Note: every value here is a machine-learned estimate of the named method's result; none was calculated or measured. Some random noise has been added.

We consider the nickel-hydrogen pair (Ni_Ge–H_Si) in zincblende Si0.5Ge0.5 (F-43m, cubic, long-range-ordered alloy), for which the surrogate HSE binding energy (energy cost of separating the pair) for neutral pair from neutral constituents is about 1.06 eV.
For the binding energy of the complex (positive means attraction) for neutral pair from neutral constituents for Y on Ge's site next to interstitial H in zinc-blende SiGe (F-43m, an ordered alloy), the surrogate HSE value is 2.42 eV.
The short answer is that the surrogate HSE pair binding energy (energy cost of separating the pair) for neutral pair from neutral constituents for a La–As defect pair (La_{Si}–As_{Si}) in diamond cubic elemental silicon (Fd-3m, No. 227) is about 2.0 eV.
Result for interstitial Al next to interstitial Li in Si2N2O (Cmc21), surrogate HSE level, complex binding energy for neutral defects (energy released on pairing): 1.6 eV.
For the interfacial work of separation (both surfaces relaxed, impurity retained by the one that binds it more strongly) for an interface holding 8.0 B atoms per square nanometre between Cu (001) and Al-terminated 211 MAX-type V2AlC (0001) (remark: not checked against measurements), the surrogate r²SCAN value is about 2.5 J m-2.
The segregation energy per atom (most stable interface position minus a position inside the semiconductor) that surrogate r²SCAN assigns to the Au interstitial at the junction of HfGe and Si (110) (remark: an idealized interface) is -2.3 eV.
This section concerns a Ge–Ta defect pair (Ge_La–Ta_i) in rhombohedral AlLaO3, whose pair binding energy (neutral defects, > 0 is attractive) in surrogate HSE is 5.3 eV.
The surrogate HSE prediction for the pair binding energy (> 0 is attractive) for neutral pair from neutral constituents of a defect pair of As on the O site and interstitial Mn in monoclinic hafnium oxide (P2_1/c) is 3.35 eV.
In the surrogate HSE description of the vacancy-boron pair (V$_\text{Ti}$–B$_\text{i}$) in anatase (titania), the E$_{bind}$ (isolated defects minus complex) for neutral pair from neutral constituents is 6.60 eV.
